Estimates for ideal, clean interfaces

estimated r2SCAN+rVV10 run on P21/m HfS3(001) on P212121 ZnO2H2(001) finished: ideal work of separation = 0.25 J/m2
estimated r2SCAN+rVV10 run on Ta3Al2C (100)/NiMnSb (110) finished: ideal work of separation = 3.04 J/m2
estimated r2SCAN+rVV10 run on Cu (110)/CaMnO3 (010) (remark: this method failed a lab check: work of separation) finished: ideal work of separation = 2.05 J/m2
estimated r2SCAN+rVV10 run on Ti3AlC (110)/AlSb (110) (remark: this method failed a lab check: work of separation) finished: ideal work of separation = 3.14 J/m2